Estimated by a model fitted to DFT

compound  theory  work of separation [J m-2]
film of trigonal SiO2(01-11) on orthorhombic Ag3PS4(100)  ML-estimated r2SCAN+rVV10  0.7
I4/mcm Hf2Ge(101) on P6422 TaSi2(0001)  ML-estimated r2SCAN+rVV10  3.5